ML estimates for materials that may not exist (not simulated directly).

ML-r²SCAN shifted to the HSE06 gap run on Bi2Ti3(VO4)6 (space group #121) finished: refractive index nc at 589 nm = 2.42
ML-r²SCAN+rVV10 run on Co3Al2 (space group #139) finished: cohesive energy per atom = 4.89 eV per atom
ML-r²SCAN run on W5RhPd4 (space group #123) finished: root mean square (RMS) electron velocity on the Fermi surface = 5.64 ×10⁵ m/s
ML-r²SCAN shifted to the HSE06 gap run on Y3NbF10 (space group Cmcm) finished: long-wavelength refractive index = 1.68